Rough figures, taken from calculations and perturbed at random.

In the approximate r2SCAN+rVV10 with HSE06 band edges description of a bilayer with MgCl2 on top of HfS2 (remark: this method failed a lab check: barrier for holes), the barrier height for holes going from HfS2 to MgCl2 is about 1.9 eV.
Result for N on O's site next to Y on La's site in hexagonal La2O3 (P-3m1) (remark: the host may rearrange around N_O–Y_La(+2)), approximate HSE level, (+2/0) thermodynamic transition level above the valence band edge: about 2.67 eV.
The approximate r²SCAN result for the lowest obtained energy ΔE_min at 3.61 Å defect spacing and charge -2, measured from the closest-pair configuration of Al on Si's site next to B on C's site in 4H-SiC (P63mc) is -0.55 eV.
Within approximate HSE, the metastable (+5/+4) thermodynamic transition level below the conduction band edge for the C_{O}-Cl_{O} associate in monoclinic Ga2O3 (remark: C_O–Cl_O(+5) may not be converged; the host may rearrange around C_O–Cl_O(+5)) comes to about 2.2 eV.
Checked the approximate r2SCAN+rVV10 with HSE06 band edges barrier height for holes going from InPO4 to ZrO2 for an orthorhombic InPO4(011)/polar orthorhombic ZrO2(100) heterostructure and got about -0.4 eV.
This section concerns the Mg_{Zr}-Ti_{Zr} associate in baddeleyite (ZrO2), whose pairing energy for neutral pair from neutral constituents (> 0 is attractive) in approximate HSE is about 0.46 eV.
For reference, the approximate HSE energy of partitioning from GaAs into In0.25Ga0.75As for substitutional Al on the Ga or In site at the In0.25Ga0.75As/GaAs(001) heterointerface (areal density 1.56 × 10¹⁴ cm⁻²) is about -0.1 eV.
The approximate HSE prediction for the (0/−1) thermodynamic transition level below the conduction band edge of N_{O} in MgO is 3.99 eV.
For reference, the approximate r2SCAN+rVV10 ideal work of separation (W_sep) for orthorhombic Gd3NbO7(010) covered by cubic LuPd(100) (remark: this method failed a lab check: work of separation) is 0.6 J m⁻².
